# Values estimated by a neural network (not calculations)

ML-r²SCAN+U+rVV10 run on Br6 Mg2 Ni1 (space group C2/m, No. 12) finished: average electron effective mass = 7.6 m_0
ML-r²SCAN+rVV10 run on GaCrS3 (space group Pca21) finished: average electron effective mass = 2.8 m_0
ML-r2SCAN run on Bi2 O4 Zn1 (space group C2/m, No. 12) finished: average electron effective mass = 0.44 m_0
ML-r²SCAN+rVV10, without spin-orbit coupling, over all directions run on C14H13BClF2N3O (space group P-1, No. 2) finished: average electron effective mass = 5.8 m_0
ML-r2SCAN run on Ca1 O3 Zn2 (space group Pnma, No. 62) finished: average electron effective mass = 0.32 m_0
ML-r²SCAN+rVV10, without spin-orbit coupling, over all directions run on Ag1 Au1 Cl6 (space group Pmmm, No. 47) finished: average electron effective mass = 0.87 m_0
ML-r²SCAN+rVV10 run on Cs4 Ge1 Pb3 (space group P-43n, No. 218) finished: average electron effective mass = 1.13 m_0
ML-r²SCAN, without spin-orbit coupling, over all directions run on Al1 S7 V1 Y3 (space group P63, No. 173) finished: average electron effective mass = 2.19 m_0
ML-r2SCAN run on Ge1 Se3 Tb1 (space group R-3, No. 148) finished: average electron effective mass = 0.54 m_0
ML-r²SCAN+rVV10 run on C17H11Cl2Hf3O (space group P-1) finished: average electron effective mass = 4.8 m_0
ML-r2SCAN run on B1 Sc1 Se3 (space group P21/c, No. 14) finished: average electron effective mass = 1.36 m_0
ML-r2SCAN run on RbBa2Al2F11 (space group I4/mmm) finished: average electron effective mass = 0.54 m_0
ML-r²SCAN+rVV10 run on Ge2H12C14SeSCl2 (space group P-1, No. 2) finished: average electron effective mass = 3.0 m_0
ML-r2SCAN run on Li4 O1 Re3 Rh1 S12 (space group R3m, No. 160) finished: average electron effective mass = 3.7 m_0
ML-r²SCAN+U run on Mn1 O12 Sn2 W3 (space group R-3m, No. 166) finished: average electron effective mass = 1.17 m_0
ML-r²SCAN+rVV10 run on As4 Br4 Mn3 O16 Te1 (space group P21/m, No. 11) finished: average electron effective mass = 4.1 m_0